Machine-learning estimates, not calculations

baddeleyite-type hafnia, Te–Ni defect pair (Te_O–Ni_i) by ML-predicted HSE06 hybrid DFT -> binding energy of the complex for (Te_O-Ni_i)•• formed from Te_O× + Ni_i•• (positive = bound) 0.83 eV